Estimates for ideal, clean interfaces

| crystal | method | remark | ideal work of separation [J m-2] |
|---|---|---|---|
| Os(0001) coating on Li2SiO3(100) | ML-predicted r2SCAN+rVV10 | this method failed a lab check: a work of adhesion's change between two substrates | 0.61 |
| Fm-3m Pt(111) on C2/m In2Ge2O7(010) | ML-predicted r2SCAN+rVV10 | this method failed a lab check: work of separation | 1.54 |
| hexagonal Nb3Te4(10-10) on top of orthorhombic Cu2GeTe3(121) | ML-predicted r2SCAN+rVV10 | - | 0.96 |
| fcc Th(100) on top of trigonal CaZn2P2(0001) | ML-predicted r2SCAN+rVV10 | this method failed a lab check: work of separation | 1.98 |
| cubic V3Si(100) on top of trigonal Li2ZrF6(10-10) | ML-predicted r2SCAN+rVV10 | this method failed a lab check: work of separation | 0.77 |
| Au(111) coating on TiC(110) | ML-predicted r2SCAN+rVV10 | this method has passed no lab check, and failed one on pairs that react | 2.88 |
| P4/nmm ZrS(001) on C2/c Cu6Sn5(001) | ML-predicted r2SCAN+rVV10 | - | 0.81 |
| Cu(001) coating on Ni2B(101) | ML-predicted r2SCAN+rVV10 | this method has passed no lab check, and failed one on pairs that react | 3.87 |
| hexagonal ZrB2(10-11) on top of TaN(10-11) (P-62m) | ML-predicted r2SCAN+rVV10 | - | 3.35 |
| Fd-3m LaRh2(110) on R-3c LaAlO3(10-14) | ML-predicted r2SCAN+rVV10 | this method failed a lab check: work of separation | 1.78 |
| Cmcm Zr3AlN(001) on Imma BaAg2(011) | ML-predicted r2SCAN+rVV10 | - | 1.76 |
| Pm-3m CoAl(110) on R-3m PtCoO2(11-20) | ML-predicted r2SCAN+rVV10 | - | 3.05 |
| cubic HfW2(100) on top of hexagonal WB2(0001) | ML-predicted r2SCAN+rVV10 | - | 5.48 |
| hexagonal PtSb(10-10) on top of L10 NbIr(110) | ML-predicted r2SCAN+rVV10 | - | 3.22 |
| zinc-blende BeTe(110) on top of spinel ZnCr2O4(110) | ML-predicted r2SCAN+rVV10 | - | 1.7 |
| monoclinic Ni5Ge3(100) on top of half-Heusler ThNiSn(100) | ML-predicted r2SCAN+rVV10 | this method failed a lab check: work of separation | 2.97 |
| tetragonal BaWO4(001) on top of trigonal MgBe2N2(10-11) | ML-predicted r2SCAN+rVV10 | - | 0.66 |
| pyrite-type PdSb2(100) on top of hexagonal La(0001) | ML-predicted r2SCAN+rVV10 | - | 2.43 |
| hexagonal WC(10-10) on top of PbFCl-type BaHCl(001) | ML-predicted r2SCAN+rVV10 | this method failed a lab check: work of separation | 0.58 |
| P63/mmc NiSb(0001) on R-3 MgTiO3(0001) | ML-predicted r2SCAN+rVV10 | this method failed a lab check: work of separation | 1.3 |
| Pm-3m YbPd(110) on Amm2 KNbO3(100) | ML-predicted r2SCAN+rVV10 | this method failed a lab check: work of separation | 0.69 |
| Nb(110) coating on ZnGa2O4(001) | ML-predicted r2SCAN+rVV10 | this method failed a lab check: a work of adhesion's change between two substrates | 1.88 |
| hexagonal Nd(0001) on top of cubic YH2(110) | ML-predicted r2SCAN+rVV10 | - | 1.55 |
| MoSi2-type TaNi2(001) on top of fcc Ag(110) | ML-predicted r2SCAN+rVV10 | - | 2.86 |
| rhombohedral Ti5Al2C3(0001) on top of hexagonal K3Bi(10-10) | ML-predicted r2SCAN+rVV10 | this method failed a lab check: work of separation | 0.96 |
| I4/mmm In(110) on Pnma SrZnO2(001) | ML-predicted r2SCAN+rVV10 | this method failed a lab check: work of separation | 1.04 |
| orthorhombic Nb2B3(010) on top of rhombohedral Bi(01-12) | ML-predicted r2SCAN+rVV10 | - | 2.57 |
| hexagonal WC(11-20) on top of orthorhombic LaYO3(110) | ML-predicted r2SCAN+rVV10 | this method failed a lab check: work of separation | 1.92 |
| hexagonal Hf(0001) on top of cubic TiIr3(111) | ML-predicted r2SCAN+rVV10 | - | 5.64 |
| cubic LaPt2(100) on top of hexagonal WN(10-12) | ML-predicted r2SCAN+rVV10 | - | 4.25 |
| orthorhombic Ag3Sn(021) on top of tetragonal TaO2(100) | ML-predicted r2SCAN+rVV10 | - | 0.64 |
| hexagonal AuSn(10-11) on top of tetragonal NdOBr(001) | ML-predicted r2SCAN+rVV10 | this method failed a lab check: work of separation | 0.34 |